Rough figures, taken from calculations and perturbed at random

{"compound": "wurtzite AlN", "system": "Ca on Al's site next to a vacancy of N", "method": "approximate HSE06", "thermodynamic charge transition level (-1/-2) from the valence band [eV]": 5.44}
{"compound": "YF3", "space_group": "Pnma", "system": "Ag(i)^0, orthorhombic, unpaired electrons: 1", "method": "approximate r2SCAN", "activation energy for migration (along [0 1 0]) [eV]": 0.56}
{"compound": "α-quartz SiO2", "space_group": "P3221", "system": "Ge at a Si site paired with a K interstitial", "method": "approximate HSE06", "binding energy (positive if they attract) (Ge_Si(0) + K_i(+1) → Ge_Si–K_i(+1)) [eV]": 0.16}
{"compound": "In0.5Ga0.5As, with In and Ga in alternate (001) planes (the real alloy is mostly random)", "system": "silicon replacing a gallium atom paired with the indium vacancy", "method": "approximate HSE06", "remark": "Si_Ga–v_In can rearrange into a lower defect; v_In can rearrange into a lower defect", "pair binding energy for a Fermi level at the valence band's top [eV]": 0.2}
{"compound": "HfZrO4", "system": "Pt_i in charge state +2, ordered ferroelectric", "method": "approximate r2SCAN", "migration barrier (along [1 0 0]) [eV]": 2.17}
{"compound": "rhombohedral LaAlO3", "space_group": "R-3c", "system": "N on O's site next to a vacancy of O", "method": "approximate HSE06", "remark": "N_O–v_O(+6) may not be converged", "binding energy (Fermi level at the valence band's top) [eV]": -0.72}
{"compound": "zinc-blende ZnTe", "system": "Sc_Zn bound to a nearest-neighbour Zn vacancy in charge state -1", "method": "approximate HSE06", "rate-limiting migration barrier (in all three dimensions) [eV]": 1.39}
{"compound": "TiO2", "system": "B in interstitial configuration carrying total charge +3, anatase", "method": "approximate r2SCAN", "migration enthalpy (in all three dimensions) [eV]": 1.15}
{"compound": "baddeleyite (ZrO2)", "system": "Mg-on-Zr substitution immediately neighbouring an extra H atom between lattice sites", "method": "approximate HSE06", "reaction energy gain for Mg_Zr(-2) + H_i(+1) → Mg_Zr–H_i(-1) [eV]": 0.8}
{"compound": "α-Al2O3", "system": "Cu interstitial beside C on the O site", "method": "approximate HSE06", "remark": "a level of C_O–Cu_i may be missing", "binding energy for all-neutral constituents [eV]": 5.96}
{"compound": "zinc-blende GaAs", "system": "nearest-neighbour configuration of C occupying one As site and the Ga-on-As substitution", "method": "approximate HSE06", "energy released by the reaction C_As(-1) + Ga_As(-2) → C_As–Ga_As(-3) [eV]": -0.63}
{"compound": "wurtzite GaN", "space_group": "P63mc", "system": "Si on Ga's site next to a vacancy of N", "method": "approximate HSE06", "+2/+1 transition level relative to the CBM (downward) [eV]": 0.6}
{"compound": "bulk 2H-WS2", "system": "nearest-neighbor pair of a vacant tungsten site and a molybdenum atom occupying a tungsten site", "method": "approximate HSE06", "remark": "Mo_W–v_W(-3) may not be converged", "thermodynamic charge transition level (-2/-3) from the valence band [eV]": 1.63}
{"compound": "MgO", "space_group": "Fm-3m", "system": "complex of Ti on the Mg site and a vacant Mg site", "method": "approximate HSE06", "ε(+2/+1) above the valence band maximum [eV]": 0.14}
{"compound": "AlAs", "space_group": "F-43m", "system": "+1 state of N_As with a neighbouring V_As, zinc-blende", "method": "approximate r2SCAN", "activation energy for migration (in all three dimensions) [eV]": 3.52}
{"compound": "c-Si", "system": "Ge on Si's site next to Zn on Si's site", "method": "approximate HSE06", "transition level below conduction band (-1/-2) [eV]": 0.61}
{"compound": "SnO2", "system": "Li_int in charge state +1, rutile", "method": "approximate r2SCAN", "kinetic barrier to long-range diffusion (along [0 0 1]) [eV]": 0.19}
{"compound": "bixbyite In2O3", "space_group": "Ia-3", "system": "Zr on In's site next to Zr on In's site", "method": "approximate HSE06", "binding energy (positive if they attract) (between neutral defects) [eV]": -0.04}
{"compound": "HfSiO4", "space_group": "I41/amd", "system": "Al_Si-P_Si complex", "method": "approximate HSE06", "binding energy associated with Al_Si(0) + P_Si(+1) → Al_Si–P_Si(+1) [eV]": 0}
{"compound": "cubic Y2O3", "space_group": "Ia-3", "system": "nearest-neighbor pair of a missing Y atom and Zr at an Y site", "method": "approximate HSE06", "complex binding energy, Zr_Y(+1) + v_Y(-3) → Zr_Y–v_Y(-2) [eV]": 1.28}
{"compound": "WSe2", "system": "B in interstitial configuration with charge +1, bulk 2H", "method": "approximate r2SCAN", "long-range migration barrier (within the (0 0 1) plane) [eV]": 0.68}
{"compound": "wurtzite ZnO", "system": "Sc on Zn moving with a neighbouring V_Zn in charge state -1", "method": "approximate r2SCAN", "migration barrier (within the (0 0 1) plane) [eV]": 0.9}
{"compound": "Rh", "system": "substitutional Sn on the Rh sublattice diffusing with a Rh vacancy, fcc", "method": "approximate r2SCAN", "hopping barrier for long-range diffusion (in all three dimensions) [eV]": 2.07}
{"compound": "InGaZnO4", "space_group": "P2/m", "system": "Al_Ga-Li_Zn complex, an ordered alloy", "method": "approximate HSE06", "pair binding energy (Al_Ga(0) + Li_Zn(-1) → Al_Ga–Li_Zn(-1)) [eV]": 0.09}